monoclinic YZr$_{3}$N$_{5}$ (space group C2/m, #12), Al atom occupying a Zr lattice site ($\mathrm{Al_{Zr}}$) by ML-r2SCAN with HSE06 band edges (remark: further charges may be stable) => (0/-) CTL above the VBM 0.10 eV
cotunnite SrF$_{2}$, F interstitial ($\mathrm{F_{i}}$) by ML-r2SCAN with HSE06 band edges (remark: further charges may be stable) => (0/-) CTL above the VBM 2.62 eV
BaAgP3O9 (space group P212121), N on O's site by ML-HSE06 (remark: further charges may be stable) => (0/-) CTL above the VBM 1.45 eV
monoclinic As$_{2}$TeS$_{2}$ (space group Cm, #8), N atom occupying a S lattice site ($\mathrm{N_{S}}$) by ML-r2SCAN+rVV10 with HSE06 band edges (remark: further charges may be stable) => (0/-) CTL above the VBM 0.14 eV
RbRu2(PO4)3 (space group R-3), N on O's site by ML-HSE06 (remark: further charges may be stable) => (0/-) CTL above the VBM 1.66 eV
monoclinic P$_{8}$H$_{8}$Cu$_{2}$N$_{8}$ (space group P2$_{1}$/c, #14), H vacancy ($\mathrm{V_{H}}$) by ML-HSE06 (remark: further charges may be stable) => (0/-) CTL above the VBM 1.94 eV
GaAlAs2 (space group P-4m2), Sn on Ga's site by ML-HSE06 (remark: further charges may be stable) => (0/-) CTL above the VBM 1.92 eV
monoclinic GaS (space group C2/m, #12), S vacancy ($\mathrm{V_{S}}$) by ML-r2SCAN+rVV10 with HSE06 band edges (remark: further charges may be stable) => (0/-) CTL above the VBM 1.84 eV
Lu2Si2O7 (space group C2/m), Mg on Lu's site by ML-DD-RSH-CAM (remark: further charges may be stable) => (0/-) CTL above the VBM 2.40 eV
orthorhombic Ba$_{2}$SrO$_{3}$ (space group Immm, #71), C atom occupying an O lattice site ($\mathrm{C_{O}}$) by ML-HSE06 (remark: further charges may be stable) => (0/-) CTL above the VBM 2.78 eV
monoclinic LaAs$_{2}$ (space group P2$_{1}$/c, #14), C atom occupying an As lattice site ($\mathrm{C_{As}}$) by ML-DD-RSH-CAM (remark: further charges may be stable) => (0/-) CTL above the VBM 0.16 eV
cubic Sr$_{2}$NF (space group Fd$\bar{3}$m, #227), S atom occupying a F lattice site ($\mathrm{S_{F}}$) by ML-r2SCAN with HSE06 band edges (remark: further charges may be stable) => (0/-) CTL above the VBM 0.69 eV
rhombohedral AgNO$_{3}$ (space group R3c, #161), F atom occupying an O lattice site ($\mathrm{F_{O}}$) by ML-r2SCAN with HSE06 band edges (remark: further charges may be stable) => (0/-) CTL above the VBM 1.67 eV
CaAg2O2 (space group I41/amd), N on O's site by ML-r2SCAN with HSE06 band edges (remark: further charges may be stable) => (0/-) CTL above the VBM 1.28 eV
rhombohedral KSrLaV$_{2}$O$_{8}$ (space group R3m, #160), O interstitial ($\mathrm{O_{i}}$) by ML-HSE06 (remark: further charges may be stable) => (0/-) CTL above the VBM 3.02 eV
monoclinic Cd$_{2}$Si$_{2}$AsP$_{3}$ (space group C2, #5), Li atom occupying a Cd lattice site ($\mathrm{Li_{Cd}}$) by ML-HSE06 (remark: further charges may be stable) => (0/-) CTL above the VBM 0.01 eV